Machine-learning estimates, not calculations

We ran estimated r2SCAN+rVV10 on a film of CaPdF6(01-12) (R-3) on CaTiO3(001) (Pnma) and found that its work of separation (WoS) is 1.02 J/m2. When a Cu3Au(111)/C54-type TiSi2(001) stack is calculated with estimated r2SCAN+rVV10 (remark: this method has passed no lab check, and failed one on pairs that react), the interfacial cleavage energy is 3.07 J/m2.